Estimates for ideal, clean interfaces

Calculations on a Mg(0001)/YTaO4(−111) (M′-fergusonite type) stack with ML-predicted r2SCAN+rVV10 (remark: this method failed a lab check: a work of adhesion's change between two substrates) yield an ideal work of separation of 0.71 J/m^2.

Calculations on cubic K2SnCl6(110) covered by η′-Cu6Sn5(100) with ML-predicted r2SCAN+rVV10 (remark: this method failed a lab check: work of separation) yield an ideal work of separation of 0.35 J/m^2.

Calculations on cubic Si(111) covered by kagome CoSn(10-10) with ML-predicted r2SCAN+rVV10 (remark: this method failed a lab check: work of separation) yield an ideal work of separation of 2.65 J/m^2.

With ML-predicted r2SCAN+rVV10, we obtain for P6/mmm SrAg5(0001) on P63/mmc CrSb(0001) an ideal work of separation of 1.8 J/m^2.

With ML-predicted r2SCAN+rVV10, we obtain for P-3m1 SnS2(0001) on P-3m1 Pr2O2Se(0001) an ideal work of separation of 0.47 J/m^2.

With ML-predicted r2SCAN+rVV10, we obtain for cubic SrTl(110) covered by CrB-type NiB(111) an ideal work of separation of 1.92 J/m^2.

Calculations on fcc Al(111) covered by tetragonal Mo3B2(110) with ML-predicted r2SCAN+rVV10 yield an ideal work of separation of 3.97 J/m^2.

With ML-predicted r2SCAN+rVV10, we obtain for cubic YP(100) covered by B2 PrMg(100) an ideal work of separation of 1.66 J/m^2.

With ML-predicted r2SCAN+rVV10, we obtain for a Ca(001)/NiSi(011) (MnP type) stack (remark: this method has passed no lab check, and failed one on pairs that react) an ideal work of separation of 2.36 J/m^2.

Calculations on rhombohedral SrSn2As2(0001) covered by monoclinic MoO2(10-1) with ML-predicted r2SCAN+rVV10 yield an ideal work of separation of 0.42 J/m^2.

With ML-predicted r2SCAN+rVV10, we obtain for wurtz-stannite Cu2ZnSiS4(010) covered by orthorhombic CsS(011) an ideal work of separation of 0.26 J/m^2.

Calculations on tetragonal CuAu(001) covered by monoclinic Ir4Si5(001) with ML-predicted r2SCAN+rVV10 yield an ideal work of separation of 3.74 J/m^2.

With ML-predicted r2SCAN+rVV10, we obtain for P21/m Ir4Si5(001) on P-3m1 Ti2O(01-11) an ideal work of separation of 3.48 J/m^2.

Calculations on antiperovskite Ti3AlN(111) covered by cubic Ti2C(111) with ML-predicted r2SCAN+rVV10 yield an ideal work of separation of 5.8 J/m^2.

Calculations on an Ir(001)/La2SiO5(−101) (X1 oxyorthosilicate type) stack with ML-predicted r2SCAN+rVV10 (remark: this method failed a lab check: a work of adhesion's change between two substrates) yield an ideal work of separation of 1.28 J/m^2.

With ML-predicted r2SCAN+rVV10, we obtain for P63/mmc Ti(0001) on P-3m1 CaZn2As2(0001) (remark: this method failed a lab check: work of separation) an ideal work of separation of 2.69 J/m^2.

Calculations on tetragonal BaHfN2(001) covered by half-Heusler VFeSb(110) with ML-predicted r2SCAN+rVV10 yield an ideal work of separation of 0.83 J/m^2.

Calculations on tetragonal PbTiO3(100) covered by cubic HfRu(111) with ML-predicted r2SCAN+rVV10 (remark: this method failed a lab check: work of separation) yield an ideal work of separation of 2.67 J/m^2.

Calculations on I4/m Ti4O5(001) on P42/mnm MgTa2O6(100) with ML-predicted r2SCAN+rVV10 (remark: this method failed a lab check: work of separation) yield an ideal work of separation of 1.42 J/m^2.

With ML-predicted r2SCAN+rVV10, we obtain for Cmcm FeAl6(001) on Fm-3m HfN(100) an ideal work of separation of 1.88 J/m^2.

With ML-predicted r2SCAN+rVV10, we obtain for rhombohedral SrCN2(11-20) covered by fcc Co(111) (remark: this method failed a lab check: work of separation) an ideal work of separation of 0.64 J/m^2.

Calculations on rhombohedral KSmS2(0001) covered by hexagonal Tc(10-10) with ML-predicted r2SCAN+rVV10 (remark: this method failed a lab check: work of separation) yield an ideal work of separation of 0.45 J/m^2.

Calculations on cubic Rb2PtCl6(110) covered by cubic TiC(100) with ML-predicted r2SCAN+rVV10 (remark: this method failed a lab check: work of separation) yield an ideal work of separation of 0.36 J/m^2.

Calculations on a Rh(001)/TiC(001) (rock salt type) stack with ML-predicted r2SCAN+rVV10 (remark: this method has passed no lab check, and failed one on pairs that react) yield an ideal work of separation of 3.8 J/m^2.

With ML-predicted r2SCAN+rVV10, we obtain for orthorhombic Pt2Ge3(100) covered by trigonal HfTe2(0001) an ideal work of separation of 0.95 J/m^2.

Calculations on P6/mmm YCu5(11-21) on P4/mmm CoPt(101) with ML-predicted r2SCAN+rVV10 yield an ideal work of separation of 3.62 J/m^2.

Calculations on rhombohedral CuInO2(01-12) covered by zinc-blende ZnTe(110) with ML-predicted r2SCAN+rVV10 yield an ideal work of separation of 0.83 J/m^2.

Calculations on Fd-3m ZnCr2O4(111) on Fd-3m ZnGa2O4(111) with ML-predicted r2SCAN+rVV10 yield an ideal work of separation of 2.12 J/m^2.

With ML-predicted r2SCAN+rVV10, we obtain for trigonal MgI2(0001) covered by bcc Li(111) (remark: this method failed a lab check: work of separation) an ideal work of separation of 0.24 J/m^2.

With ML-predicted r2SCAN+rVV10, we obtain for cubic GeTe(100) covered by monoclinic Y2Si2O7(110) an ideal work of separation of 0.42 J/m^2.

Calculations on orthorhombic Sb2S3(100) covered by hexagonal Zr5Si3(10-10) with ML-predicted r2SCAN+rVV10 (remark: this method failed a lab check: work of separation) yield an ideal work of separation of 2.89 J/m^2.

With ML-predicted r2SCAN+rVV10, we obtain for P63/mmc TiSe(10-10) on Pm-3m LuPd(100) an ideal work of separation of 2.23 J/m^2.